Estimates for ideal, clean interfaces

Zr2Ni(101) (I4/mcm) on a SrAs(10-10) (P-62m) substrate / ML-predicted r2SCAN+rVV10 (remark: this method failed a lab check: work of separation) / interface separation energy 2.33 J/m²